Surrogate-model predictions for materials that may not exist (not calculations)

With ML-r2SCAN with HSE06 band edges, we obtain for Ni3B on ZnO(10-10) (remark: this method failed a lab check) a barrier height Φ_Bn of 0.0 eV.

Calculations on NbVO4 (#14) with ML-r2SCAN+U yield a hole effective mass of 6 m0.